Calculated results with some random noise added

A-type La2O3, (Hf_La–Zr_La) defect complex by approximate HSE (remark: a level of Hf_La–Zr_La(-1) may be missing; a level of Hf_La(0) may be missing) → E_bind for Hf_La^0 + Zr_La^-1 -> (Hf_La–Zr_La)^-1 (positive if bound) 0.72 eV
monoclinic Ga2O3, (Al_Ga–F_O) defect complex by approximate HSE → E_bind for neutral defects (positive if bound) -0.25 eV
diamond-cubic Si, interstitial O diffusion, neutral charge state by approximate HSE (remark: At the highest saddle the closed shell isn't the lowest electronic state) → migration barrier for 3D diffusion 2.47 eV
monoclinic HfO2, Va_O-mediated S_O diffusion, neutral charge state by approximate r²SCAN → ΔEm for migration in the (1 0 0) plane 3.18 eV
wurtzite GaN (P6_3mc), (Be_Ga–Be_Ga) defect complex by approximate HSE (remark: the host may rearrange around Be_Ga–Be_Ga(+1)) → (+1/-1) charge transition level above the VBM 0.23 eV
monoclinic ZrO2 (P21/c), N on O's site next to interstitial H by approximate HSE → E_bind for N_O^+1 + H_i^+1 -> (N_O–H_i)^+2 (positive if bound) 0.9 eV
hexagonal BN, (Si_B–Va_B) defect complex by approximate HSE (remark: Si_B–v_B(+1) has rearranged away from the named sites) → (+1/0) charge transition level above the VBM 2.33 eV
AlN (P63mc), vanadium migration by the interstitial mechanism, wurtzite, charge +2, unpaired electrons: 3 by approximate r²SCAN (remark: r2SCAN's barrier changed by +0.47 eV from the smaller supercell to the larger, so it may not be converged in the cell's size) → ΔEm for migration in the (0 0 1) plane 2.25 eV